| crystal | symmetry | functional | elastic modulus [GPa] |
|---|---|---|---|
| UZn₃Co₂Sb₄P₂ | Pmmm | ML-r2SCAN meta-GGA | 121 |